crystal & space group & case & theory & remark & result \\
\hline
germanium disulfide & I-42d, tetragonal & - & ML-DFT (r2SCAN) & - & mean lattice thermal conductivity with one isotope of each element at 300 K by the Boltzmann equation in r2SCAN 7 W/(m K) \\
Ba5Al6Ge2Sb2Pd4Au2 & P-1 & - & ML-DFT (r2SCAN) & - & shear modulus 26 GPa \\
La3AlO6 & Cmc21 & - & ML-r2SCAN+U & without LO-TO splitting & highest zone-center phonon frequency 726 cm⁻¹ \\
SrCa2ZnSbP6 & P-1 & (101) surface & ML-r2SCAN+rVV10 & - & ionization potential 3.9 eV \\